Surrogate-model predictions

4H-SiC (space group P6_3mc, hexagonal), complex of a Cr interstitial defect and a N interstitial defect (Cr_i–N_i) | estimated DFT-HSE06 | binding energy Eb ((Cr_i–N_i)^× formed from Cr_i^• + N_i′, energy released on pairing) 2.22 eV
monoclinic HfO2 (space group P2_1/c, monoclinic), complex of a P-for-O substitution and a Ti-for-Hf substitution (P_O–Ti_Hf) | ML-DFT-HSE06 (remark: shallow levels aren't counted) | (-/2-) defect level above the top of the valence band 4.32 eV
wurtzite AlN, complex of a Li-for-Al substitution and a Be interstitial defect (Li_Al–Be_i) | ML-DFT-HSE06 | binding energy Eb ((Li_Al–Be_i)^• formed from Li_Al′ + Be_i^••, energy released on pairing) 2.78 eV
α-Al2O3 (space group R-3c), Ba on Al's site next to a vacancy of O | estimated DFT-HSE06 | binding energy Eb ((Ba_Al–V_O)^••• formed from Ba_Al^• + V_O^••, energy released on pairing) 2.01 eV
diamond-cubic C (space group Fd-3m, cubic), interstitial Ba (Ba_i) diffusion, 2+ charge state | estimated DFT-r2SCAN | migration barrier 2.86 eV
beta-Ga2O3 (space group C2/m, monoclinic), complex of a C-for-O substitution and a La-for-Ga substitution (C_O–La_Ga) | ML-DFT-HSE06 | binding energy Eb ((C_O–La_Ga)^••• formed from C_O^••• + La_Ga^×, energy released on pairing) 0.34 eV
Ge-I, complex of substitutional Al and a vanadium interstitial defect | ML-DFT-HSE06 | binding energy Eb ((Al_Ge–vanadium_i)^× formed from Al_Ge′ + vanadium_i^•, energy released on pairing) 0.6 eV
wurtzite GaN, complex of an In-for-Ga substitution and a Ta-for-Ga substitution (In_Ga–Ta_Ga) | ML-estimated DFT-HSE06 | binding energy Eb (neutral pair from neutral constituents, energy released on pairing) 0.1 eV
tetragonal ZrO2 (space group P4_2/nmc, tetragonal), interstitial Pd (Pd_i) diffusion, neutral charge state | ML-DFT-r2SCAN | migration barrier 1.22 eV
diamond cubic Si (space group Fd-3m, cubic), complex of a Mn interstitial defect and an O interstitial defect (Mn_i–O_i) | estimated DFT-HSE06 | binding energy Eb ((Mn_i–O_i)^•• formed from Mn_i^•• + O_i^×, energy released on pairing) 0.62 eV
cubic In2O3, complex of a Ba-for-In substitution and a Lu-for-In substitution (Ba_In–Lu_In) | ML-DFT-HSE06 (remark: shallow levels aren't counted) | (+/0) defect level above the top of the valence band 0.56 eV
SnO2 (space group P42/mnm), As migration by the vacancy mechanism, rutile, on Sn's site, paired with a vacancy of Sn, charge -3 | ML-estimated DFT-r2SCAN | migration barrier 2.8 eV
α-quartz SiO2 (space group P3_221, trigonal), complex of a Hf-for-Si substitution and a Te-for-O substitution (Hf_Si–Te_O) | ML-estimated DFT-HSE06 (remark: shallow levels aren't counted) | (2+/+) defect level above the top of the valence band 1.56 eV
hexagonal BN, complex of a B-site vacancy and a Na interstitial defect (V_B–Na_i) | ML-DFT-HSE06 | binding energy Eb ((V_B–Na_i)′ formed from V_B′′ + Na_i^•, energy released on pairing) 5.01 eV